Properties predicted by machine learning for materials that may not exist

According to ML-DFT (r2SCAN), tetragonal Mn4Rh5Zn intermetallic in #123 has a B_0 of 182 GPa.